Approximate values: calculated results with some random noise added.

The (2+/+) CTL above the VBM for a substitutional Ti impurity at the Al site paired with a substitutional Ge impurity at the Al site in wurtzite AlN (P63mc, hexagonal), according to approximate HSE06, is 2.96 eV.
We consider interstitial F paired with a substitutional Sc impurity at the Hf site in monoclinic HfO2 (P21/c, monoclinic) (remark: Sc_Hf–F_i(0) can rearrange into a lower defect; the host may rearrange around Sc_Hf–F_i(0); the host may rearrange around Sc_Hf–F_i(-1); Sc_Hf–F_i can rearrange into a lower defect), for which the approximate HSE06 (0/-) CTL above the VBM is 1.38 eV.
The approximate PBE0 data give the (+/0) CTL above the VBM for a substitutional C impurity at the N site in h-BN as about 0.9 eV.
In the case of interstitial Cu paired with a substitutional La impurity at the Al site in sapphire (Al2O3) (remark: the host may rearrange around La_Al–Cu_i(-1)), the (+/-) CTL above the VBM from approximate HSE06 is about 7.46 eV.
According to approximate HSE06, the (0/-) CTL above the VBM for Sn on Hf's site next to a vacancy of O in monoclinic HfO2 (P21/c) equals 4.1 eV.
